# Properties predicted by machine learning (not calculations)

Cs2ThBrF5 (I4mm) by ML-r2SCAN+rVV10 → effective mass of holes in the c direction 6.3 m_e
Ca3Sn2O7 (P-1) by ML-r²SCAN → effective mass of holes in the c direction 4.7 m_e
Cs₃AuTe₂ (Pm, No. 6) by ML-r2SCAN+rVV10 → effective mass of holes in the c direction 1.52 m_e
LiMgAlS₃ (Cc, No. 9) by ML-r2SCAN+rVV10 → effective mass of holes in the c direction 2.19 m_e
FrLiS (P4/nmm, No. 129) by ML-r2SCAN+rVV10 → effective mass of holes in the c direction 5.4 m_e
Ra₃Ho₄S₃O₆ (C2/m, No. 12) by ML-r²SCAN → effective mass of holes in the c direction 2.36 m_e
Cs₂Pt₃US₆ (Fmmm, No. 69) by ML-r2SCAN+rVV10 → effective mass of holes in the c direction 5.6 m_e
SrAl₂O(YO₃)₂ (R32, No. 155) by ML-r²SCAN → effective mass of holes in the c direction 2.62 m_e
Na₂GeS₃ (P2₁/c, No. 14) by ML-r²SCAN → effective mass of holes in the c direction 2.32 m_e
AcHI₂ (R3m, No. 160) by ML-r2SCAN+rVV10 → effective mass of holes in the c direction 2.09 m_e
K2TcI4Br2 (C2/m) by ML-r2SCAN+rVV10 → effective mass of holes in the c direction 1.09 m_e
Tl3Zr2Br9 (P63/mmc) by ML-r2SCAN+rVV10 → effective mass of holes in the c direction 3.7 m_e
Cs₄MgCl₆ (R3̄c, No. 167) by ML-r2SCAN+rVV10 → effective mass of holes in the c direction 15.0 m_e
Cu2(AsO4)(OH) (Immm) by ML-r²SCAN → effective mass of holes in the c direction 4.7 m_e
KTa₄N₇ (C2/c, No. 15) by ML-r²SCAN → effective mass of holes in the c direction 1.75 m_e
ordered Cs₁.₅K₀.₅TlH₃ (P3̄m1, No. 164) by ML-r2SCAN+rVV10 → effective mass of holes in the c direction 0.41 m_e
RbTlF₄ (P3₁21, No. 152) by ML-r²SCAN → effective mass of holes in the c direction 13.5 m_e
Cd₂ZnSe₂S (Cmc2₁, No. 36) by ML-r2SCAN+rVV10 → effective mass of holes in the c direction 1.45 m_e
ordered Cs₀.₅Rb₀.₅Gd₂AgS₄ (Cmcm, No. 63) by ML-r2SCAN+rVV10 → effective mass of holes in the c direction 1.77 m_e
K₂GeO₃ (C2/c, No. 15) by ML-r²SCAN → effective mass of holes in the c direction 4.6 m_e
KW₃Cl₉ (P3̄1m, No. 162) by ML-r2SCAN+U → effective mass of holes in the c direction 4.0 m_e
Ag₃PSe₂O₂ (Cmm2, No. 35) by ML-r2SCAN+rVV10 → effective mass of holes in the c direction 1.12 m_e
SrEr₂H₆C₅S₈ (P2₁2₁2₁, No. 19) by ML-r2SCAN+rVV10 → effective mass of holes in the c direction 4.6 m_e
Ba₂LaAlO₅ (Imma, No. 74) by ML-r²SCAN → effective mass of holes in the c direction 2.59 m_e
Fe2GeS3 (Fdd2) by ML-r²SCAN → effective mass of holes in the c direction 3.8 m_e
TeRhRuO₆ (P3̄1c, No. 163) by ML-r2SCAN+U → effective mass of holes in the c direction 2.93 m_e
Bi₂₄Ta₂O₄₁ (P222, No. 16) by ML-r²SCAN → effective mass of holes in the c direction 2.98 m_e
Cs3Y3TiS8 (Pmm2) by ML-r2SCAN+rVV10 → effective mass of holes in the c direction 8.1 m_e
SrAgIrF6 (P-31c) by ML-r²SCAN → effective mass of holes in the c direction 6.8 m_e
Ce2NpSe6I3 (Pmmn) by ML-r2SCAN+rVV10 → effective mass of holes in the c direction 8.8 m_e
Fe₂WO₄ (P4₁22, No. 91) by ML-r2SCAN+U → effective mass of holes in the c direction 7.3 m_e
CdPbICl (R3m) by ML-r2SCAN+rVV10 → effective mass of holes in the c direction 0.79 m_e